Estimates for ideal, clean interfaces

Q: What does ML-estimated r²SCAN+rVV10 give for Pm-3m MgAg(110) on Fm-3m ZrC(100)?
A: The work of interfacial separation is 1.61 J/m2.

Q: What does ML-estimated r²SCAN+rVV10 give for Im-3m W(111) on P63/mmc NiSb(10-10)?
A: The work of interfacial separation is 3.12 J/m2.